Within ML-r2SCAN+rVV10 with HSE06 band edges, P63/mmc MoSe2(0001) on Cm AlGa3N4(010) [wurtzite (11-20)] is found to have a valence band offset of the film with respect to the substrate of 1.09 eV.